Provenance: each value below was estimated by a machine-learned model emulating the named method, and none was calculated or measured. Some random noise has been added.

The entry for one O atom in place of a host P atom adjacent to substitutional Zn on the In site in zinc-blende InP records the surrogate HSE06 pairing energy (isolated neutral defects minus neutral pair, positive if bound) as about 1.3 eV.
Note on the Al-on-Si substitution next to an extra Au atom between lattice sites in SiGe, ordered as zinc blende (the real alloy is random): pair binding energy (energy of the isolated neutral defects minus that of the neutral pair) with surrogate HSE06 is about 1.1 eV.
Surrogate r2SCAN predicts the work of separation after relaxation for In2O3(0001) (corundum structure) coated with Pt(001), with 0.45 ML of Cr at the boundary (remark: not checked against measurements) to be 2.8 J/m².
Using surrogate HSE06, we find that the neutral-state binding energy for the nearest-neighbour configuration of substitutional Pt on the Ge site and Re at a site normally held by Ge in SiGe (F-43m) is 0.6 eV.
Modelling an interface holding H at a coverage of 1/4 ML between Ti(0001) and Al-ended 211 MAX-type Ti2AlC(0001) (remark: not checked against measurements) with surrogate r2SCAN, one finds that the relaxed adhesion energy (work per area to split the interface, minimized over which surface keeps the impurity) is 3.22 J/m².
The surrogate HSE06 result for the defect-pair binding energy (all species neutral, positive for attraction) of S at a site normally held by Te adjacent to one Pt atom in place of a host Cd atom in CdTe is -0.03 eV.
The entry for a layer of Ga(010) on a substrate of bixbyite-type Y2O3(110) with 8.8 atoms/nm² of Zr sandwiched between them (remark: not checked against measurements) records the surrogate r2SCAN relaxed work of adhesion as 1.52 J/m².
Density functional theory with surrogate r2SCAN puts the dopant segregation energy for the Ti interstitial placed at the Pd-on-SiGe(001) interface (remark: an idealized interface) at about -2.0 eV.
Estimated binding energy for a pair of adjacent defects in SiGe, ordered as zinc blende (the real alloy is random) comprising the N_Ge substitutional defect and an interstitial Li atom (remark: all defects neutral) (surrogate HSE06): 0.92 eV.
For the C_S substitutional defect in the first coordination shell of Ni at an interstitial site in MoS2 (P63/mmc) (remark: all defects neutral), the surrogate HSE06 binding energy is about 1.3 eV.
We report the surrogate r2SCAN relaxed adhesion energy (work per area to split the interface, minimized over which surface keeps the impurity) for the CuZn(110)/fluorite-type CoSi2(111) boundary decorated with Cl at a coverage of 0.31 ML (remark: not checked against measurements) as about 0.3 J/m2.
For a defect pair in rutile GeO2 with P at a site normally held by O next to one Au atom in an interstitial position, the defect binding energy (pair and separate parts all uncharged, positive means bound) at the surrogate HSE06 level of theory is 1.5 eV.
The film-substrate work of separation (including relaxation, with the impurity remaining on the surface where it is more stable) that surrogate r2SCAN assigns to an interface holding 10.5 atoms of N per square nanometre between Cu(111) and rock salt-type ZrC(001) (remark: not checked against measurements) is 1.12 J/m2.
If surrogate HSE06 is used for Pt at an interstitial site with substitutional Ag on the Si site as its nearest neighbour in SiGe (F-43m), the resulting pair dissociation energy (energy needed to split the neutral pair into isolated neutral defects) is about 1.6 eV.
